| crystal | functional | remark | conduction band discontinuity ΔE$_c$ (positive if higher in the second layer) [eV] |
|---|---|---|---|
| LaGaO3/LaScO3 on NdScO3(001) | an ML model of a dielectric-dependent hybrid with spin–orbit coupling | this method failed a lab check | 0.76 |